Within ML-r²SCAN+rVV10 shifted to the HSE06 gap, RbKGeSeS2 in No. 12 is found to have a refractive index at 589 nm of 2.08.